* Ce2Lu4Cu3Ir (C2/c), (001) surface: ML-r2SCAN meta-GGA E$_{vac}$ − E$_{F}$ 2.88 eV
* Ca$_{3}$Si$_{4}$Ag$_{2}$Au$_{2}$(100) surface (Amm2): ML-r2SCAN meta-GGA E$_{vac}$ − E$_{F}$ 3.38 eV
* SiCu2Mg (P4/mmm), (102) surface: ML-GGA-PBEsol E$_{vac}$ − E$_{F}$ 4.23 eV
* intermetallic Sr$_{2}$Mg$_{5}$Cu$_{2}$Pd$_{2}$(015) surface (Immm): ML-r²SCAN+rVV10 E$_{vac}$ − E$_{F}$ 3.27 eV
* CaPdGe (calcium palladium germanide) (Imm2), (110) surface plane: ML-GGA-PBEsol E$_{vac}$ − E$_{F}$ 3.14 eV
* PbNbO$_{3}$ (lead niobium oxide) (Pm-3m), (211) surface plane: ML-r2SCAN meta-GGA E$_{vac}$ − E$_{F}$ 3.76 eV
* intermetallic Fe$_{2}$Rh(100) surface (Fd-3m): ML-r2SCAN meta-GGA E$_{vac}$ − E$_{F}$ 4.07 eV
* SmNiSb (samarium nickel antimonide) (P6$_{3}$/mmc), (11-24) surface plane: ML-r2SCAN meta-GGA E$_{vac}$ − E$_{F}$ 3.47 eV
* intermetallic Th$_{3}$Sn$_{2}$In$_{2}$(111) surface (C2/m): ML-r²SCAN+rVV10 E$_{vac}$ − E$_{F}$ 3.74 eV
* TmRu3N2 (P6/mmm), (10-11) surface: ML-r2SCAN meta-GGA E$_{vac}$ − E$_{F}$ 4.29 eV
* La$_{3}$Ti$_{9}$Cu$_{2}$Pd$_{3}$N$_{5}$(111) surface (P4/nmm): ML-r2SCAN meta-GGA E$_{vac}$ − E$_{F}$ 3.22 eV
* Hf$_{2}$Ni$_{9}$Ge (hafnium nickel germanide) (P4/mmm), (113) surface plane: ML-r2SCAN meta-GGA E$_{vac}$ − E$_{F}$ 4.69 eV
* SrSm6Sc2C3O5 (P-4m2), (001) surface: ML-r2SCAN meta-GGA E$_{vac}$ − E$_{F}$ 2.47 eV
* SrSc$_{4}$B$_{4}$As$_{2}$S$_{5}$(012) surface (P-1): ML-r2SCAN meta-GGA E$_{vac}$ − E$_{F}$ 4.04 eV
* intermetallic CaW$_{4}$Al(100) surface (Cmmm): ML-r2SCAN meta-GGA E$_{vac}$ − E$_{F}$ 3.83 eV
* Ta$_{2}$ReB$_{2}$ (tantalum rhenium boride) (P4/mbm), (211) surface plane: ML-r2SCAN meta-GGA E$_{vac}$ − E$_{F}$ 4.46 eV